The following values are all machine-learning estimates of the named functional's results, rather than calculations or measurements. Some random noise has been added.

With estimated DFT (r2SCAN), the segregation energy (dopant energy at the best interface site minus that inside the semiconductor) for an interface between Bi and SiGe(001) containing an interstitial F atom (remark: an idealized interface) is about -0.6 eV.
For a system consisting of the SrSi/Ge(001) heterointerface hosting an interstitial Mn atom (remark: an idealized interface), the estimated DFT (r2SCAN) bulk-to-interface segregation energy is -2.51 eV.
With estimated DFT (r2SCAN), the segregation energy (dopant energy at the best interface site minus that inside the semiconductor) for an interstitial Hf atom at the buried interface of PdCu₃-covered Si(111) (remark: an idealized interface) is -2.7 eV.
For interstitial H at the buried interface of Y₂Au-covered Si(110) (remark: an idealized interface), the estimated DFT (r2SCAN) segregation energy (final minus initial energy as the dopant leaves the semiconductor interior for the best interface site) is about -2.0 eV.
The segregation energy for a single B atom replacing Si at the LaIr₅/Si(111) interface (remark: an idealized interface), according to estimated DFT (r2SCAN), is -1.30 eV.
The estimated DFT (r2SCAN) data give the bulk-to-interface segregation energy for Pt₃Si on SiGe(110) with an interstitial Cl atom at the interface (remark: an idealized interface) as about -4.0 eV.
The estimated DFT (r2SCAN) functional places the energy of segregation (dopant at the optimal interface site minus dopant in the semiconductor) for TiAl₂ (relaxed from COD 1528043) on Si(111) with P at a site normally held by Si at the interface (remark: an idealized interface) at about -0.93 eV.
The table lists the estimated DFT (r2SCAN) segregation energy (minimum dopant energy over interface sites minus its energy within the semiconductor) for interstitial Mn placed at the PdSi (MnP type)-on-Si(110) interface (remark: an idealized interface) as about -1.2 eV.
At the estimated DFT (r2SCAN) level, the segregation energy (energy change on moving the dopant from inside the semiconductor to its most stable interface site) for an interface between Zr₂Si and Si(111) containing the Se_Si substitutional defect (remark: an idealized interface) is about -2.01 eV.
Density functional theory with estimated DFT (r2SCAN) puts the solute segregation energy (energy with the dopant at its preferred interface site less that with it in the semiconductor) for VGe₂ on Si(001) with a substitutional Al atom at the interface (remark: an idealized interface) at about -1.1 eV.
The entry for one Na atom in an interstitial position at the Mo₃Ga (relaxed from COD 4003990)/Si(110) interface (remark: an idealized interface) records the estimated DFT (r2SCAN) minimum segregation energy (interface minus semiconductor interior, at the most favourable site) as -1.17 eV.
